Estimated by a model fitted to DFT

Compound & System & Method & Remark & Transition level above valence band (+1/-1) [eV] \\
\hline
monoclinic HfO2 & one Mg atom in place of a host Hf atom paired with As on the Hf sublattice at nearest-neighbour distance & ML-HSE06 & shallow levels aren't counted & 1.28 \\